Neural-network predictions for possibly hypothetical materials

Calculations on Mg3Zr2Al3 (Cmcm) with ML-r²SCAN yield a plasma frequency of 2.76 eV.
Calculations on TaFeRuAl (F-43m) with ML-r²SCAN yield a formation energy of -0.54 eV per atom.
Calculations on interstitial N diffusion in La3GeN (P4/mbm) (path: the easiest) with ML-r²SCAN on a learned potential's paths yield a migration barrier of 0.71 eV.
With ML-r²SCAN, we obtain for Ge4CAu3 (R-3m) a resistivity at 300 K of 38.8 μΩ cm.
Calculations on AlN (0001) contacted by Ca5Ge3 with ML-r²SCAN yield an interface energy of 1.55 J/m².
Calculations on the Si1−xGex (x = 0.25)/Si1−xGex (x = 0.3125) interface, (001) orientation, at the in-plane lattice constant of Si0.78125Ge0.21875 with ML-HSE06 + spin-orbit coupling (remark: this method failed a lab check) yield an electron barrier from the first layer into the second of 0.04 eV.
With ML-r²SCAN, we obtain for LiLuSn (P-3m1) an estimated band gap of 0.00 eV.
With ML-r²SCAN+rVV10 with HSE06 band edges, we obtain for a δ-TaNi3 (010) contact to tetragonal BaAl2Te4 (100) (remark: this method failed a lab check) an electron barrier of 0.64 eV.
Calculations on Ca2Ga2O5 (Pbca) with ML-HSE yield a formation energy of -2.49 eV per atom.
Calculations on BeSiSb2 (Pna21) with ML-HSE yield a static dielectric constant of 11.7.
With ML-HSE, we obtain for CuAlSnSe4 (Imma) an estimated band gap of 0.68 eV.
With ML-r²SCAN+rVV10, we obtain for the (0001) surface of BaLaPt (P-3m1) a work function of 2.73 eV.
With ML-r²SCAN, we obtain for the Mn_Ga + Ga_Mn antisite pair in Mn5Ga48Sn15 (Amm2) (charge: 0) an energy to exchange two nearby atoms of 0.37 eV.
Calculations on the (01-15) surface of Y4Ag2InAl (R-3m) with ML-r²SCAN yield a work function of 3.41 eV.
Calculations on a TiTa2(11-20) slab (P-3m1) with ML-r²SCAN+rVV10 yield a work function of 4.78 eV.
Calculations on SbO2 (F-43m) with ML-HSE yield an estimated band gap of 3.07 eV.
With ML-r²SCAN, we obtain for amorphous Si88La12 oxynitride with 15% N (remark: a learned potential made the glass) an estimated gap with tail states of 3.64 eV.
With ML-r²SCAN+rVV10, we obtain for Cs4K4ScTl2InSb8 (P2_1/m) (temperature: 300) a mean lattice thermal conductivity with one isotope of each element at 300 K by the Boltzmann equation in r2SCAN of 0.291 W/(m K).
Calculations on Hf(PO4)F (C2/m) (at a temperature of 300 K) with ML-r²SCAN yield an isotopically pure lattice thermal conductivity of 5.4 W/(m K).
Calculations on AlSb (110) contacted by Rh2Si with ML-r²SCAN yield an interface energy of 0.42 J/m².
Calculations on 6H-SiC (000-1) contacted by TaB2 with ML-r²SCAN yield an interface energy of 1.29 J/m².
With ML-r²SCAN+rVV10, we obtain for amorphous 66.3HfO2-26.5SrO-5.1MgO-2Al2O3 (mol%) (remark: a learned potential made the glass) a density of 7.58 g/cm³.
Calculations on the (101) surface of LiMgCdGaO4 (Pc) (from the bulk band edges) with ML-HSE yield an ionization potential of 6.99 eV.
With ML-r²SCAN with HSE06 band edges, we obtain for a vanadium dopant on a Si site in ZnSiAsP (I2_12_12_1) (defect formation energy minimized over growth conditions) (remark: further charges may be stable) a formation energy with Fermi level in mid gap of 1.41 eV.
Calculations on Si (111) contacted by TiS, with interfacial Sn with ML-r²SCAN with HSE06 band edges (remark: this method failed a lab check) yield an electron barrier of 0.34 eV.
With ML-r²SCAN, we obtain for AuTi23N48 (C222) an estimated band gap of 0.00 eV.
Calculations on Y2Nb3Pt4 (P2_1/c) with ML-r²SCAN yield an estimated band gap of 0.00 eV.
With ML-r²SCAN+rVV10 with HSE06 band edges, we obtain for Im-3m Nb(100) on P-3m1 Nd2O3(0001) (remark: this method failed a lab check; 4f levels left out) an electron barrier of 1.23 eV.
Calculations on Ta33Ti28B30Nb9 glass with ML-r²SCAN (remark: a learned potential made the glass) yield a density of 9.80 g/cm³.
With ML-r²SCAN, we obtain for Ca18Mg5B2Pd6Rh3 (I4_1md) a plasma frequency of 2.14 eV.
Calculations on the InxGa1−xAs (x = 0.5625)/AlxGa1−xAs (x = 0.25) interface, (001) orientation, at the in-plane lattice constant of InP with ML-HSE06 + spin-orbit coupling (remark: this method failed a lab check) yield a hole barrier from the first layer into the second of -0.02 eV.
With ML-r²SCAN, we obtain for Fe15In44B (P4/m) a formation energy of 0.09 eV per atom.